A fitted model's guesses for materials that may not exist:

Calculations on a (01-18)-oriented surface of Hf2 Ru4 W1 Zr1 in R-3m, No. 166 with ML-r2SCAN yield a workfunction of 4.34 eV. With ML-r2SCAN, we obtain for a (104)-oriented surface of Ag2 Mg1 Se6 Zr12 in P4mm, No. 99 a workfunction of 3.73 eV. With ML-r2SCAN, we obtain for a (102)-oriented surface of Ge1 Pd5 Si2 in I4/mcm, No. 140 a workfunction of 4.79 eV. With ML-r2SCAN, we obtain for a (010)-oriented surface of Ge4 Pt1 Rh1 in C2/c, No. 15 a workfunction of 4.65 eV.